Estimated by a model fitted to DFT

ZnO (zinc oxide), Ni in an interstitial position complexed with a substitutional Ge impurity at the Zn site (Ni$_\text{i}$–Ge$_\text{Zn}$) by surrogate DFT-HSE06 -> binding energy E$_b$ (energy released on pairing) for neutral defects 0.38 eV
GaN (gallium nitride), F in an interstitial position complexed with a substitutional Na impurity at the Ga site (F$_\text{i}$–Na$_\text{Ga}$) by surrogate DFT-HSE06 -> binding energy E$_b$ (energy released on pairing) for Na$_\text{Ga}$′ + F$_\text{i}^{•}$ → (Na$_\text{Ga}$-F$_\text{i}$)$^{×}$ 1.8 eV
InGaZnO4 (P2/m), B on In's site next to Sn on Zn's site, an ordered alloy by ML-estimated DFT-HSE06 -> binding energy E$_b$ (energy released on pairing) for B$_\text{In}^{×}$ + Sn$_\text{Zn}^{••}$ → (B$_\text{In}$-Sn$_\text{Zn}$)$^{••}$ 0.37 eV
monoclinic HfO$_2$ (No. 14), Fe in an interstitial position complexed with a substitutional F impurity at the O site (Fe$_\text{i}$–F$_\text{O}$) by ML-estimated DFT-HSE06 -> binding energy E$_b$ (energy released on pairing) for F$_\text{O}$′ + Fe$_\text{i}$′′ → (F$_\text{O}$-Fe$_\text{i}$)′′′ 0.85 eV
α-Al$_2$O$_3$ (No. 167), K in an interstitial position complexed with a substitutional P impurity at the O site (K$_\text{i}$–P$_\text{O}$) by surrogate DFT-HSE06 -> binding energy E$_b$ (energy released on pairing) for P$_\text{O}^{••}$ + K$_\text{i}^{•}$ → (P$_\text{O}$-K$_\text{i}$)$^{•••}$ -0.23 eV
beta-Ga2O3 (C2/m), Fe on Ga's site next to Fe on Ga's site by ML-predicted DFT-HSE06 -> binding energy E$_b$ (energy released on pairing) for Fe$_\text{Ga}$′ + Fe$_\text{Ga}^{×}$ → (Fe$_\text{Ga}$-Fe$_\text{Ga}$)′ 0.06 eV
rutile (TiO$_2$), Cr in an interstitial position complexed with a substitutional Sb impurity at the Ti site (Cr$_\text{i}$–Sb$_\text{Ti}$) by ML-DFT-HSE06 -> binding energy E$_b$ (energy released on pairing) for Sb$_\text{Ti}^{•}$ + Cr$_\text{i}^{••}$ → (Sb$_\text{Ti}$-Cr$_\text{i}$)$^{•••}$ -0.03 eV
ZnSe (zinc selenide), substitutional Na impurity at the Zn site complexed with a substitutional Cd impurity at the Zn site (NaZn–CdZn) by estimated DFT-HSE06 -> binding energy E$_b$ (energy released on pairing) for p-type limit, E$_F$ = E$_v$ 0.09 eV
beta-Si$_3$N$_4$, substitutional Ti impurity at the Si site complexed with a substitutional Sn impurity at the Si site (TiSi–SnSi) by ML-predicted DFT-HSE06 -> binding energy E$_b$ (energy released on pairing) for Sn$_\text{Si}$′′ + Ti$_\text{Si}^{×}$ → (Sn$_\text{Si}$-Ti$_\text{Si}$)′′ 0.45 eV
HfZrO$_4$ (hafnium zirconium oxide) (No. 7), Na in an interstitial position complexed with a substitutional Ba impurity at the Zr site (Na$_\text{i}$–Ba$_\text{Zr}$), an ordered alloy by estimated DFT-HSE06 -> binding energy E$_b$ (energy released on pairing) for n-type limit, E$_F$ = E$_c$ 0.36 eV
low quartz (SiO$_2$), substitutional Na impurity at the Si site complexed with a substitutional F impurity at the O site (NaSi–FO) by ML-DFT-HSE06 -> binding energy E$_b$ (energy released on pairing) for F$_\text{O}^{•}$ + Na$_\text{Si}$′′ → (F$_\text{O}$-Na$_\text{Si}$)′ 4.42 eV
AlN (aluminum nitride), Li in an interstitial position complexed with a substitutional Zn impurity at the Al site (Li$_\text{i}$–Zn$_\text{Al}$) by ML-DFT-HSE06 -> binding energy E$_b$ (energy released on pairing) for Zn$_\text{Al}^{×}$ + Li$_\text{i}^{•}$ → (Zn$_\text{Al}$-Li$_\text{i}$)$^{•}$ 0.3 eV
hafnon (HfSiO$_4$), Si-on-Hf antisite complexed with a substitutional Mn impurity at the Si site (SiHf–MnSi) by ML-predicted DFT-HSE06 -> binding energy E$_b$ (energy released on pairing) for Mn$_\text{Si}$′′ + Si$_\text{Hf}$′ → (Mn$_\text{Si}$-Si$_\text{Hf}$)′′′ 0.73 eV
rhombohedral LaAlO3 (R-3c), Ga on Al's site next to Zr on La's site by surrogate DFT-HSE06 -> binding energy E$_b$ (energy released on pairing) for E$_F$ = E$_v$ + E$_g$/2 0.11 eV
Si, substitutional Ti complexed with substitutional Se (TiSi–SeSi) by ML-predicted DFT-HSE06 -> binding energy E$_b$ (energy released on pairing) for neutral defects 0.78 eV
rutile GeO2 (P42/mnm), Sc on Ge's site next to interstitial Cu by ML-DFT-HSE06 -> binding energy E$_b$ (energy released on pairing) for Sc$_\text{Ge}$′ + Cu$_\text{i}^{••}$ → (Sc$_\text{Ge}$-Cu$_\text{i}$)$^{•}$ 1.19 eV
BN (No. 216), substitutional Si impurity at the B site complexed with a substitutional Se impurity at the N site (SiB–SeN) by surrogate DFT-HSE06 -> binding energy E$_b$ (energy released on pairing) for Se$_\text{N}^{•}$ + Si$_\text{B}$′ → (Se$_\text{N}$-Si$_\text{B}$)$^{×}$ 2.1 eV
4H-SiC (No. 186), F in an interstitial position complexed with a substitutional Mg impurity at the C site (F$_\text{i}$–Mg$_\text{C}$) by estimated DFT-HSE06 -> binding energy E$_b$ (energy released on pairing) for Mg$_\text{C}$′ + F$_\text{i}$′ → (Mg$_\text{C}$-F$_\text{i}$)′′ 0.79 eV
2H-WSe2 (P63/mmc), Mo on W's site next to Nb on W's site by ML-estimated DFT-HSE06 -> binding energy E$_b$ (energy released on pairing) for E$_F$ = E$_v$ + E$_g$/2 -0.17 eV
InP (indium phosphide), C in an interstitial position complexed with a substitutional C impurity at the P site (C$_\text{i}$–C$_\text{P}$) by ML-DFT-HSE06 -> binding energy E$_b$ (energy released on pairing) for C$_\text{P}$′ + C$_\text{i}^{••}$ → (C$_\text{P}$-C$_\text{i}$)$^{•}$ 2.29 eV
GaAs (gallium arsenide), substitutional C impurity at the Ga site complexed with a substitutional Ba impurity at the Ga site (CGa–BaGa) by ML-predicted DFT-HSE06 -> binding energy E$_b$ (energy released on pairing) for Ba$_\text{Ga}$′ + C$_\text{Ga}^{•}$ → (Ba$_\text{Ga}$-C$_\text{Ga}$)$^{×}$ 1.04 eV
bixbyite In2O3 (Ia-3), S on O's site next to interstitial Li by surrogate DFT-HSE06 -> binding energy E$_b$ (energy released on pairing) for S$_\text{O}^{••••}$ + Li$_\text{i}^{•}$ → (S$_\text{O}$-Li$_\text{i}$)$^{•••••}$ -1.05 eV
Ge, Ni in an interstitial position complexed with Cu in an interstitial position (Ni$_\text{i}$–Cu$_\text{i}$) by ML-DFT-HSE06 -> binding energy E$_b$ (energy released on pairing) for p-type limit, E$_F$ = E$_v$ 0.11 eV
AlAs (aluminum arsenide), missing Al atom complexed with a substitutional Ta impurity at the Al site (VAl–TaAl) by estimated DFT-HSE06 -> binding energy E$_b$ (energy released on pairing) for p-type limit, E$_F$ = E$_v$ 0.27 eV
cubic Sc2O3 (Ia-3), Al on Sc's site next to Ge on Sc's site by ML-estimated DFT-HSE06 -> binding energy E$_b$ (energy released on pairing) for Al$_\text{Sc}^{×}$ + Ge$_\text{Sc}$′ → (Al$_\text{Sc}$-Ge$_\text{Sc}$)′ 0.21 eV
Si2N2O (Cmc21), Mo on Si's site next to Ti on Si's site by ML-DFT-HSE06 -> binding energy E$_b$ (energy released on pairing) for Mo$_\text{Si}^{×}$ + Ti$_\text{Si}^{×}$ → (Mo$_\text{Si}$-Ti$_\text{Si}$)$^{×}$ 0.31 eV
wurtzite BeO (P63mc), Mg on Be's site next to Ta on Be's site by estimated DFT-HSE06 -> binding energy E$_b$ (energy released on pairing) for Mg$_\text{Be}$′ + Ta$_\text{Be}$′′ → (Mg$_\text{Be}$-Ta$_\text{Be}$)′′′ 0.82 eV
2H-MoS$_2$ (No. 194), substitutional Si impurity at the Mo site complexed with a substitutional Nb impurity at the Mo site (SiMo–NbMo) by ML-predicted DFT-HSE06 -> binding energy E$_b$ (energy released on pairing) for Nb$_\text{Mo}$′ + Si$_\text{Mo}$′ → (Nb$_\text{Mo}$-Si$_\text{Mo}$)′′ -0.4 eV
C (Fd-3m), Zn on C's site next to interstitial H by ML-predicted DFT-HSE06 -> binding energy E$_b$ (energy released on pairing) for n-type limit, E$_F$ = E$_c$ -0.53 eV
baddeleyite (ZrO$_2$), O interstitial complexed with F in an interstitial position (O$_\text{i}$–F$_\text{i}$) by ML-DFT-HSE06 -> binding energy E$_b$ (energy released on pairing) for F$_\text{i}^{×}$ + O$_\text{i}^{•}$ → (F$_\text{i}$-O$_\text{i}$)$^{•}$ 1.04 eV